Learned estimates of DFT results (not first-principles results):

At the ML-r²SCAN level, Mg2AlGe (P21/m) shows a ħω_p of 4.7 eV. According to ML-r²SCAN+rVV10, Cu(111) on a LiCl(001) substrate (remark: this method failed a lab check) has a reversible work per unit area to separate the interface into two free surfaces of 0.4 J/m^2. According to ML-r²SCAN, Sr4Bi2O (I4mm) has an estimated energy gap of 1.3 eV. At the ML-r²SCAN+rVV10 with HSE06 band edges level, Fm-3m Pt(110) on I4/mmm Ca4Bi2O(001) (remark: this method failed a lab check) shows a φ_Bn of 0.8 eV. According to ML-r²SCAN+rVV10, amorphous Zn0.43Ga0.25Sn0.18Si0.14O1.45 (remark: a learned potential made the glass) has a Young's modulus of 101 GPa. According to ML-r²SCAN, Rb7NaSi8As8S8 (P-42m) has a bulk modulus B of 24 GPa. At the ML-r²SCAN+rVV10 level, monolayer GaS on Pt3Sn(111) shows a work per unit area to rigidly separate the interface of 0.4 J/m^2. According to ML-r²SCAN+rVV10, amorphous Ti0.71Ca0.18In0.11O1.76 (remark: a learned potential made the glass) has a formation energy of -3.2 eV atom⁻¹. According to ML-r²SCAN with HSE06 band edges, a C-on-As substitution (C(As)) in As2O5 (P2_12_12_1, no. 19) (remark: further charges may be stable) has a (0/−) CTL above the VBM of 1.8 eV. At the ML-DD-RSH-CAM level, a Tb-on-Zn substitution (Tb(Zn)) in Zn2SiO4 (Pnma, no. 62) (remark: further charges may be stable; 4f levels left out) shows a (0/−) CTL above the VBM of 7.0 eV. According to ML-r²SCAN, amorphous Si39B34Te27 oxide (remark: a learned potential made the glass) has a zero-frequency dielectric constant of 6.9. According to ML-r²SCAN+U, NaPbMoF6 (P-31c, no. 163) has a m_e* of 0.8 m₀. According to ML-r²SCAN, Sc2ZrAl (P4/mmm, no. 123) has an estimated energy gap of 0.0 eV. At the ML-r²SCAN level, Ti3Pt5 on Si(110) shows an interfacial energy σ of 0.3 J/m^2. At the ML-HSE level, interstitial B (B(i)) in K3Na3B2P4 (P-1, no. 2) (remark: further charges may be stable) shows a (0/−) CTL above the VBM of 1.7 eV. At the ML-r²SCAN level, RuGa on GaN(0001) shows an interfacial energy σ of 1.7 J/m^2.